# ML estimates

| Formula | Method | Remark | Density ρ [g/cc] |
|---|---|---|---|
| TaSiAs glass (atomic ratio Ta:Si:As = 25:39:36) | ML-r²SCAN+rVV10 | a learned potential made the glass | 7.43 |
| CoNbHfSi glass (atomic ratio Co:Nb:Hf:Si = 50:26:11:13) | ML-r²SCAN | a learned potential made the glass | 9.26 |
| amorphous Te31Al28Mg26La15 oxide | ML-r²SCAN+rVV10 | a learned potential made the glass | 4.69 |
| Sc23.6La16.4O60 glass | ML-r²SCAN+rVV10 | a learned potential made the glass | 5.08 |
| Si23.3Al6.8Hf6B4O29.9N29.9 glass | ML-r²SCAN+rVV10 | a learned potential made the glass | 3.94 |
| W24.2Si6.8O34.5N34.5 glass | ML-r²SCAN+rVV10 | a learned potential made the glass | 7.35 |
| SbSeS glass (atomic ratio Sb:Se:S = 38:58:4) | ML-r²SCAN+rVV10 | a learned potential made the glass | 5.14 |
| Zr27.9Bi6.5O65.6 glass | ML-r²SCAN+rVV10 | a learned potential made the glass | 6.19 |